Surrogate-model predictions

When cubic LaZn(110) grown on orthorhombic CaSc₂O₄(001) is calculated with ML-r²SCAN+rVV10 (remark: this method failed a lab check: work of separation), the work of separation is 1.4 J/m².
We ran ML-r²SCAN+rVV10 on tetragonal CoGa₃(001) grown on hexagonal LaGa₂(10-12) and found that its work of separation is 2.5 J/m².
When Cu(001) on a C(0001) (graphite type) substrate is calculated with ML-r²SCAN+rVV10 (remark: this method failed its lab check), the work of separation is 0.5 J/m².
When L21 Co₂FeAl(111) grown on hexagonal PbI₂(0001) is calculated with ML-r²SCAN+rVV10 (remark: this method failed a lab check: work of separation), the work of separation is 1.1 J/m².
We ran ML-r²SCAN+rVV10 on CoAl(110) on a lithiophosphate-type Li₃PO₄(110) substrate (remark: this method failed a lab check: a work of adhesion's change between two substrates) and found that its work of separation is 0.5 J/m².
We ran ML-r²SCAN+rVV10 on cubic ScPt(110) grown on tetragonal Hf₂Ge(211) and found that its work of separation is 2.9 J/m².
We ran ML-r²SCAN+rVV10 on rhombohedral NaHoS₂(10-14) grown on perovskite PrScO₃(001) and found that its work of separation is 1.1 J/m².
We ran ML-r²SCAN+rVV10 on orthorhombic SiS₂(010) grown on rhombohedral LiCoO₂(10-14) and found that its work of separation is 0.4 J/m².
When I41/amd Mg2NF(001) on P4/nmm BaHfN2(001) is calculated with ML-r²SCAN+rVV10, the work of separation is 1.6 J/m².
When rock-salt TbAs(100) grown on rhombohedral KYS₂(0001) is calculated with ML-r²SCAN+rVV10 (remark: this method failed a lab check: work of separation), the work of separation is 0.3 J/m².
We ran ML-r²SCAN+rVV10 on Ti(0001) on a Ca-ended orthorhombic perovskite-type CaTiO₃(010) substrate (remark: this method failed a lab check: a work of adhesion's change between two substrates) and found that its work of separation is 1.9 J/m².
When cubic Ge(100) grown on half-Heusler ZrCoBi(100) is calculated with ML-r²SCAN+rVV10, the work of separation is 2.1 J/m².
When hexagonal Zr(0001) grown on rhombohedral GaF₃(0001) is calculated with ML-r²SCAN+rVV10 (remark: this method failed a lab check: work of separation), the work of separation is 3 J/m².
When cubic LaCd(110) grown on TaN(10-11) (P-62m) is calculated with ML-r²SCAN+rVV10, the work of separation is 2.8 J/m².
When tetragonal TaP(101) grown on fcc Al(100) is calculated with ML-r²SCAN+rVV10, the work of separation is 2.7 J/m².
We ran ML-r²SCAN+rVV10 on hexagonal Be(0001) grown on hcp Er(10-10) and found that its work of separation is 3 J/m².
When orthorhombic ScGe(111) grown on orthorhombic P(010) is calculated with ML-r²SCAN+rVV10 (remark: this method failed a lab check: work of separation), the work of separation is 0.9 J/m².
We ran ML-r²SCAN+rVV10 on orthorhombic Hf₃AlN(021) grown on cubic RbBr(100) (remark: this method failed a lab check: work of separation) and found that its work of separation is 0.5 J/m².
We ran ML-r²SCAN+rVV10 on Ta(110) on SrMoO4(112) (scheelite structure) (remark: this method failed a lab check: a work of adhesion's change between two substrates) and found that its work of separation is 1.9 J/m².
We ran ML-r²SCAN+rVV10 on Pm-3m ZrRh3(100) on Pm-3m ScPt3(100) and found that its work of separation is 5.6 J/m².
We ran ML-r²SCAN+rVV10 on P63/mmc Ho(0001) on P21/m MoTe2(001) and found that its work of separation is 2 J/m².
When rhombohedral InSe(0001) grown on half-Heusler LiZnN(110) is calculated with ML-r²SCAN+rVV10, the work of separation is 0.4 J/m².
When C15 MgCu₂(111) grown on monoclinic Ta₂O₅(100) is calculated with ML-r²SCAN+rVV10 (remark: this method failed a lab check: work of separation), the work of separation is 1.3 J/m².
When W(110) on a molybdenum disilicide-type MoSi₂(110) substrate is calculated with ML-r²SCAN+rVV10 (remark: this method has passed no lab check, and failed one on pairs that react), the work of separation is 5 J/m².
When orthorhombic SrCaSi(001) grown on tetragonal ZnF₂(100) is calculated with ML-r²SCAN+rVV10, the work of separation is 1.9 J/m².
We ran ML-r²SCAN+rVV10 on tetragonal MnIr(110) grown on cubic Rb₂PtCl₆(110) (remark: this method failed a lab check: work of separation) and found that its work of separation is 1.4 J/m².
When F-43m AgI(110) on F-43m BAs(100) is calculated with ML-r²SCAN+rVV10, the work of separation is 0.4 J/m².
We ran ML-r²SCAN+rVV10 on hexagonal PtSb(10-10) grown on hexagonal Zr(0001) and found that its work of separation is 3.2 J/m².
We ran ML-r²SCAN+rVV10 on cubic V₃Sb(111) grown on monoclinic Ni₅Ge₃(100) and found that its work of separation is 4.3 J/m².
When PuBr3-type DyCl₃(001) grown on hexagonal LiO(0001) is calculated with ML-r²SCAN+rVV10, the work of separation is 0.5 J/m².
We ran ML-r²SCAN+rVV10 on P4/nmm ZrS(001) on R-3 CrGeTe3(0001) (remark: this method failed a lab check: work of separation) and found that its work of separation is 0.4 J/m².
We ran ML-r²SCAN+rVV10 on double perovskite Ca₃WO₆(001) grown on zinc-blende BeTe(100) and found that its work of separation is 2.1 J/m².